At the ML-r²SCAN level, a dilute Ca impurity in Re (P6<sub>3</sub>/mmc, #194) shows a dissolution energy from the elemental solute of 3.82 eV. At the ML model of a dielectric-dependent hybrid with spin–orbit coupling level, the β-In<sub>0.5</sub>Al<sub>1.5</sub>O<sub>3</sub>–β-AlGaO<sub>3</sub> heterointerface grown on β-Al<sub>0.5</sub>Ga<sub>1.5</sub>O<sub>3</sub>(001) (remark: this method failed a lab check) shows a hole barrier from the first layer into the second layer of -0.07 eV.